Output of a DFT surrogate for materials that may not exist.

With an ML model of a learned potential, we obtain for Si0.78La0.22O1.19N0.46 glass a density of 3.55 g/cm³. Calculations on FeCd2TlLiS4 [P3m1, no. 156] with ML-r²SCAN yield a mean lattice thermal conductivity with one isotope of each element at 300 K by the Boltzmann equation in r2SCAN of 1.44 W/(m K). With ML-r2SCAN+rVV10, we obtain for Pd(111) on MoO2(010) (remark: this method failed a lab check) a work of separation of 1.25 J/m². With ML-r²SCAN, we obtain for LaAu in contact with a-Al2O3 (remark: a learned potential made the glass) a unrelaxed work of separation of 2.52 J/m². Calculations on a strontium vacancy defect (VSr) in InSr3AgS5 [P1, no. 1] (growth conditions most conducive to defect formation) with ML-r2SCAN with HSE06 band edges (remark: further charges may be stable) yield a formation energy with Fermi level in mid gap of 0.70 eV. Calculations on a (10-11)-oriented surface of AlCuCe [P-62m, no. 189] with ML-r²SCAN yield a surface energy of 1.29 J/m2. Calculations on amorphous Sn16Si5S79 with ML-r2SCAN+rVV10 (remark: a learned potential made the glass) yield a density of 2.86 g/cm³. With ML-r²SCAN, we obtain for crystalline IrPd on amorphous HfO2 with 4.5 O/nm² between them (remark: a learned potential made the glass) a unrelaxed work of separation of 1.89 J/m². Calculations on Sc(C5F3N6)2·2H2O [P2_1/c, no. 14] with ML-r2SCAN+rVV10 yield a predicted band gap of 2.04 eV. Calculations on LaSr3SbTe2Se [R3m, no. 160] with ML-r2SCAN+rVV10 yield a bulk modulus of 42.6 GPa. With ML-r²SCAN, we obtain for Hf4N3 [R-3m] a phonon-limited resistivity at 300 K of 39.0 μΩ cm. With ML-HSE06+SOC, we obtain for the junction between GaN and In0.3125Al0.4375Ga0.25N, pseudomorphic on Al0.75Ga0.25N(10−10) (remark: this method failed a lab check) a hole barrier from the first layer into the second of -0.10 eV. With ML-r2SCAN+rVV10 with HSE06 band edges, we obtain for 1T-TaSe2/GeS monolayer (remark: this method failed a lab check) an electron barrier of 1.81 eV. With ML-r2SCAN+rVV10, we obtain for (TiO2)0.75(La2O3)0.181(Nb2O5)0.069 glass (remark: a learned potential made the glass) a Young's modulus of 102 GPa. With ML-r2SCAN with HSE06 band edges, we obtain for NiBi2 on GaN(000-1) (remark: this method failed a lab check) an electron barrier of 1.66 eV. Calculations on a cubic CdF2(110)/cubic InAs(110) junction with ML-r2SCAN+rVV10 (remark: this method failed a lab check) yield a work of separation of 0.97 J/m².